Surrogate-model predictions

compound & theory & remark & work of separation [J/m²] \\
\hline
NaHoS$_2$(0001) on AlP(111)A & ML-estimated r²SCAN+rVV10 & - & 0.83 \\
HfIr$_3$(111) on ScNi$_2$(100) & ML-estimated r²SCAN+rVV10 & - & 4.5 \\
TiAl$_3$(112) on Zn(0001) & ML-estimated r²SCAN+rVV10 & - & 1.86 \\
I4/mmm Hf3Te2(001) on P42/nmc ZrO2(001) & ML-estimated r²SCAN+rVV10 & this method failed a lab check: work of separation & 0.51 \\